# A fitted model's guesses for materials that may not exist (not simulated directly)

compound & theory & remark & hole barrier from BaTiO3 into LaScO3 [eV] \\
\hline
BaTiO3/LaScO3 on KTaO3(001) & an ML model of a dielectric-dependent hybrid + SOC & this method failed a lab check & 0.2 \\